According to ML-DFT-r2SCAN, LaZnSn2 [P4/nmm] has a Drude plasma energy ħΩ_p of 4.33 eV.
According to ML-DFT-r2SCAN, CaPdAl₂ [Cmcm] has a Drude plasma energy ħΩ_p of 4.91 eV.
According to ML-DFT-r2SCAN, Pd₆Cu₅As [Immm] has a Drude plasma energy ħΩ_p of 4.53 eV.
According to ML-DFT-r2SCAN, CoTaAs [Pnma] has a Drude plasma energy ħΩ_p of 2.42 eV.
According to ML-DFT-r2SCAN, Cd2ZrAgSb2Al3 [Amm2] has a Drude plasma energy ħΩ_p of 3.39 eV.
According to ML-DFT-r2SCAN, Nb₃Ni₂PtZn₃ [P-62m] has a Drude plasma energy ħΩ_p of 3.03 eV.
According to ML-DFT-r2SCAN, Lu₁₂Tl₂Ge₂S₇ [P6mm] has a Drude plasma energy ħΩ_p of 2.16 eV.
According to ML-DFT-r2SCAN, MoCo₃N₄ [Pm] has a Drude plasma energy ħΩ_p of 1.43 eV.
At the ML-DFT-r2SCAN level, BaPd₂SiP [P4/nmm] shows a Drude plasma energy ħΩ_p of 4.35 eV.
According to ML-DFT-r2SCAN, Zr₃SnC₂ [P6₃/mmc] has a Drude plasma energy ħΩ_p of 4.43 eV.
According to ML-DFT-r2SCAN, La3TlH [Pm-3m] has a Drude plasma energy ħΩ_p of 3.13 eV.
According to ML-DFT-r2SCAN, Ni₃RhAl₄ [P4/mmm] has a Drude plasma energy ħΩ_p of 5.64 eV.